Estimates, from a fitted model

ML-estimated highest optical phonon frequency [meV]
Nd4B2O9 144
gadolinium hafnium cobalt oxide Gd$_2$HfCoO$_6$ 87.0
Sb$_4$O$_7$ 95.7
GdGa$_3$(BiO$_3$)$_4$ 91.5
sodium mercury oxide Na$_3$HgO$_2$ 52.3
Y$_6$RuSi$_6$O$_{23}$ 126
NaBrF$_6$ 74.1
VBS$_2$O$_8$ 178
Ba2SrTeO6 92.4
Ca2CuTeO6 93.1
K$_2$NaMn(TaN)$_6$ 85.1
Ba$_3$AsN (space group P6$_3$/mmc) 54.6
K$_3$Mn$_2$Al$_3$Ge$_3$O$_{14}$ 118
thulium niobium sulfide TmNbS$_4$ 51.5
La4BC2Cl3 105
Li$_2$Mn$_3$SbO$_8$ 84.5